To the reader: each result here is what a machine-learned model estimates the named functional would give, not a calculation or measurement. Some random noise has been added.

At the estimated r2SCAN level, the dopant segregation energy (positive if the dopant prefers the semiconductor interior to every interface site) for one Mn atom in an interstitial position at the boundary between silicon(001) and a film of a-Y0.8Al0.2O1.5 (remark: an idealized interface; a learned potential made the glass) is about -0.42 eV.
In this work, the binding energy (neutral pair from neutral constituents, positive means attraction) for Nb(i)–P(Hf) in ferroelectric orthorhombic HfO2 at the estimated HSE06 level is about 4.1 eV.
Entry for lead(111) in contact with rhombohedral trifluoride-structured aluminum fluoride (01-12) across an interface containing N impurities at 7.3e14 cm⁻² (remark: this method failed a lab check: a work of adhesion's change between two substrates): estimated r2SCAN+rVV10 work of adhesion (energy per area to part the interface into relaxed surfaces, leaving the impurity where the energy is lower) = 0.1 J/m^2.
This section concerns a dopant-vacancy complex of composition SiSnV in diamond-cubic Ge (Fd-3m), whose total neutral-cluster binding energy in estimated HSE06 is 1.3 eV.
According to estimated r2SCAN, the interfacial dopant segregation energy for ZrIr2 on silicon(001) with the Au_i defect at the interface (remark: an idealized interface) equals -1.76 eV.
Turning to diamond-cubic Ge containing interstitial S attached to a vacant site bordered by two Al in substitutional positions (remark: all defects neutral), the estimated HSE06 binding energy of the added interstitial amounts to 4.52 eV.
Estimated r2SCAN | Al3Sc(111) in contact with rutile-structured iridium oxide (110) across an interface containing 1.2e15 Mn atoms per square centimetre (remark: not checked against measurements) | relaxed work of separation | 3.4 J/m^2
Method: estimated r2SCAN; property: interfacial segregation energy; structure: substitutional Te on the Si site in the interfacial region of copper dialuminide/silicon(001) (remark: an idealized interface); value: -2.4 eV.
